Output of a DFT surrogate for materials that may not exist (not simulated directly)

a-Hf$_{16.3}$Y$_{11.5}$Ta$_{9.3}$O$_{42.8}$N$_{20.1}$ / ML-DFT (r2SCAN) (remark: a learned potential made the glass) / static dielectric constant 22.5
a-Hf0.86Lu0.09Si0.05O1.19N0.51 / ML-DFT (r2SCAN) (remark: a learned potential made the glass) / static dielectric constant 21.4
amorphous Zr84Ba9Al7 oxide / ML-DFT (r2SCAN) (remark: a learned potential made the glass) / static dielectric constant 21.4
amorphous Y67Si33 oxynitride with 77% N / ML-DFT (r2SCAN) (remark: a learned potential made the glass) / static dielectric constant 18.5
amorphous Si50B43Sr7 oxide / ML-DFT (r2SCAN) (remark: a learned potential made the glass) / static dielectric constant 4.43
a-Hf0.77Al0.18Sn0.05O1.72N0.13 / ML-DFT (r2SCAN) (remark: a learned potential made the glass) / static dielectric constant 18.0
a-Ta2O5–ZnO–La2O3–HfO2 (36.2 mol% Ta2O5, 51.1 mol% ZnO, 5.7 mol% La2O3, 7.1 mol% HfO2) / ML-DFT (r2SCAN) (remark: a learned potential made the glass) / static dielectric constant 18.4
a-LuO0.19N0.87 / ML-DFT (r2SCAN) (remark: a learned potential made the glass) / static dielectric constant 18.6
a-ZnO–MgO (82 mol% ZnO, 18 mol% MgO) / ML-DFT (r2SCAN) (remark: a learned potential made the glass) / static dielectric constant 11.4
a-La2O3–Al2O3–Ta2O5 (74 mol% La2O3, 19 mol% Al2O3, 7 mol% Ta2O5) / ML-DFT (r2SCAN) (remark: a learned potential made the glass) / static dielectric constant 23.1
a-As7Te93 (at.%) / ML-DFT (r2SCAN) (remark: a learned potential made the glass) / static dielectric constant 38.0
amorphous Zn83S10La7 oxide / ML-DFT (r2SCAN) (remark: a learned potential made the glass) / static dielectric constant 13.1
a-HfO2–Ta2O5–SiO2 (72.6 mol% HfO2, 19 mol% Ta2O5, 8.3 mol% SiO2) / ML-DFT (r2SCAN) (remark: a learned potential made the glass) / static dielectric constant 17.3
a-La0.64Al0.2Hf0.11Y0.05O0.91N0.43 / ML-DFT (r2SCAN) (remark: a learned potential made the glass) / static dielectric constant 24.0
amorphous Sn78Ga16In6 oxide / ML-DFT (r2SCAN) (remark: a learned potential made the glass) / static dielectric constant 14.4
amorphous Ge45Si8As32In15 / ML-DFT (r2SCAN) (remark: a learned potential made the glass) / static dielectric constant 23.2
a-ZnO–Ga2O3–SnO2–In2O3 (74 mol% ZnO, 11.6 mol% Ga2O3, 10.4 mol% SnO2, 4 mol% In2O3) / ML-DFT (r2SCAN) (remark: a learned potential made the glass) / static dielectric constant 13.2
amorphous Bi67Zr33 oxide / ML-DFT (r2SCAN) (remark: a learned potential made the glass) / static dielectric constant 25.4
a-Zr0.61Si0.28Al0.11O0.85N0.73 / ML-DFT (r2SCAN) (remark: a learned potential made the glass) / static dielectric constant 20.0
amorphous Ag44Pb40In16 oxide / ML-DFT (r2SCAN) (remark: a learned potential made the glass) / static dielectric constant 18.0
amorphous Si44Se41As15 / ML-DFT (r2SCAN) (remark: a learned potential made the glass) / static dielectric constant 8.4
a-Ta2O5–Sc2O3–SiO2 (60.6 mol% Ta2O5, 31.7 mol% Sc2O3, 7.7 mol% SiO2) / ML-DFT (r2SCAN) (remark: a learned potential made the glass) / static dielectric constant 18.2
a-Ge29Sb19Se52 (at.%) / ML-DFT (r2SCAN) (remark: a learned potential made the glass) / static dielectric constant 21.0
a-Al2O3–Ga2O3–SnO2 (42.6 mol% Al2O3, 42.6 mol% Ga2O3, 14.8 mol% SnO2) / ML-DFT (r2SCAN) (remark: a learned potential made the glass) / static dielectric constant 10.4